| compound | functional | remark | dens. [g/cm3] |
|---|---|---|---|
| amorphous Co–B–P (54 at.% Co, 11 at.% B and 35 at.% P) | ML-r2SCAN | a learned potential made the glass | 6.69 |
| amorphous Co–Si (28 at.% Co and 72 at.% Si) | ML-r2SCAN | a learned potential made the glass | 4.82 |
| amorphous In–Ge–Se–S (13 at.% In, 59 at.% Ge, 15 at.% Se and 13 at.% S) | ML-r2SCAN+rVV10 | a learned potential made the glass | 5.05 |
| amorphous Zn28Al26Nb26Sn20 oxide | ML-r2SCAN+rVV10 | a learned potential made the glass | 5.05 |
| amorphous B₀.₇Ta₀.₃Ox | ML-r2SCAN+rVV10 | a learned potential made the glass | 4.17 |
| amorphous Ag–Ge–Te (72 at.% Ag, 14 at.% Ge and 14 at.% Te) | ML-r2SCAN+rVV10 | a learned potential made the glass | 8.42 |
| amorphous Sn₀.₅₃Zn₀.₃₅W₀.₁₂Ox | ML-r2SCAN+rVV10 | a learned potential made the glass | 6.44 |
| amorphous Si–Te–Se–S (12 at.% Si, 47 at.% Te, 37 at.% Se and 4 at.% S) | ML-r2SCAN+rVV10 | a learned potential made the glass | 4.67 |